Estimates for ideal, clean interfaces

{"formula": "film of tetragonal HfH2(112) on rock-salt LuN(100)", "xc": "ML-r²SCAN+rVV10", "remark": "this method failed a lab check: work of separation", "W_sep [J/m²]": 2.2}
{"formula": "film of hexagonal Sr(10-10) on trigonal SrMg2Bi2(10-11)", "xc": "ML-r²SCAN+rVV10", "remark": "this method failed a lab check: work of separation", "W_sep [J/m²]": 0.7}
{"formula": "film of cubic Pd3Sn(111) on L10 MnPt(001)", "xc": "ML-r²SCAN+rVV10", "W_sep [J/m²]": 3.4}
{"formula": "film of orthorhombic Cu3Sn(001) on tetragonal CoSn2(110)", "xc": "ML-r²SCAN+rVV10", "W_sep [J/m²]": 2}
{"formula": "film of orthorhombic CaTi2O4(001) on orthorhombic SnS(100)", "xc": "ML-r²SCAN+rVV10", "remark": "this method failed a lab check: work of separation", "W_sep [J/m²]": 1}
{"formula": "Fe(110) on PdCoO2(01−11) (delafossite structure)", "xc": "ML-r²SCAN+rVV10", "remark": "this method has passed no lab check, and failed one on pairs that react", "W_sep [J/m²]": 3.2}
{"formula": "film of bcc Cs(110) on cubic LaZn(100)", "xc": "ML-r²SCAN+rVV10", "W_sep [J/m²]": 0.6}
{"formula": "Sr(111) coating on TiAl-terminated Ti3AlC(111)", "xc": "ML-r²SCAN+rVV10", "remark": "this method has passed no lab check, and failed one on pairs that react", "W_sep [J/m²]": 1.7}
{"formula": "film of B2 HoRh(100) on chalcopyrite MgGeP2(110)", "xc": "ML-r²SCAN+rVV10", "remark": "this method failed a lab check: work of separation", "W_sep [J/m²]": 3.2}
{"formula": "I41/amd MoB(001) on P-43m Cu3NbS4(100)", "xc": "ML-r²SCAN+rVV10", "remark": "this method failed a lab check: work of separation", "W_sep [J/m²]": 1.1}
{"formula": "Fm-3m MgO(100) on P-3m1 Pr2O2S(0001)", "xc": "ML-r²SCAN+rVV10", "W_sep [J/m²]": 0.6}
{"formula": "film of monoclinic TaAs2(20-1) on hcp Lu(0001)", "xc": "ML-r²SCAN+rVV10", "W_sep [J/m²]": 3.5}
{"formula": "Zr(0001) on LiYF4(101) (scheelite structure)", "xc": "ML-r²SCAN+rVV10", "remark": "this method failed a lab check: a work of adhesion's change between two substrates", "W_sep [J/m²]": 0.9}
{"formula": "film of fcc Cu(111) on chalcopyrite MgGeP2(101)", "xc": "ML-r²SCAN+rVV10", "remark": "this method failed a lab check: work of separation", "W_sep [J/m²]": 1.7}
{"formula": "film of cubic LaRh2(100) on tetragonal BaMoO4(112)", "xc": "ML-r²SCAN+rVV10", "remark": "this method failed a lab check: work of separation", "W_sep [J/m²]": 1.1}
{"formula": "film of tetragonal Hf5Te4(110) on tetragonal Zr5Te4(110)", "xc": "ML-r²SCAN+rVV10", "W_sep [J/m²]": 1.4}
{"formula": "film of CsCl-type PrCd(100) on tetragonal MgAs4(101)", "xc": "ML-r²SCAN+rVV10", "remark": "this method failed a lab check: work of separation", "W_sep [J/m²]": 2.8}
{"formula": "film of cubic SrTl(110) on cubic ZrO2(110)", "xc": "ML-r²SCAN+rVV10", "remark": "this method failed a lab check: work of separation", "W_sep [J/m²]": 1.3}
{"formula": "film of tetragonal MnPd(001) on rhombohedral NaHoS2(10-14)", "xc": "ML-r²SCAN+rVV10", "remark": "this method failed a lab check: work of separation", "W_sep [J/m²]": 1.9}
{"formula": "film of cubic HoTl(110) on C15 ZrW2(100)", "xc": "ML-r²SCAN+rVV10", "W_sep [J/m²]": 3.4}
{"formula": "CuPd(110) coating on Al-terminated Ti2AlC(0001)", "xc": "ML-r²SCAN+rVV10", "remark": "this method has passed no lab check, and failed one on pairs that react", "W_sep [J/m²]": 4}
{"formula": "film of cubic K2PdCl6(110) on cubic Si(111)", "xc": "ML-r²SCAN+rVV10", "W_sep [J/m²]": 1.9}
{"formula": "film of trigonal HfTe2(0001) on cubic Fe(100)", "xc": "ML-r²SCAN+rVV10", "W_sep [J/m²]": 1}
{"formula": "film of tetragonal Nb5Te4(110) on fcc Cu(100)", "xc": "ML-r²SCAN+rVV10", "W_sep [J/m²]": 1.5}